Output of a DFT surrogate for possibly hypothetical materials (not first-principles results)

- Bi6ZnP2O14F2 in C2/c, No. 15: ML-r²SCAN electron effective mass 0.73 m_e
- ScNi2Au in P4/mmm: ML-r²SCAN ΔH_f -0.50 eV/atom
- TlAg3F6 in P2_1/c, No. 14: ML-HSE06 estimated E_gap 1.86 eV
- tetragonal zirconium dioxide, O vacancy diffusion, ion charge: -2, path: the easiest: ML-r²SCAN on a learned potential's paths migration barrier 0.41 eV
- melt-quenched amorphous 76.5SiO2–20.4B2O3–3.1K2O (mol%): ML-r²SCAN+rVV10 (remark: a learned potential made the glass) elastic modulus (E) 43.4 GPa
- melt-quenched amorphous Ge25Sb9Se66: an ML model of a learned potential density 4.22 g/cm^3
- α-tantalum, dilute limit of Si doping: ML-r²SCAN enthalpy of solution from the pure element -0.68 eV
- Cd3Te2O in P3m1, No. 156: ML-r²SCAN+rVV10 average linear thermal expansion coefficient at 300 K 5.3 ppm/°C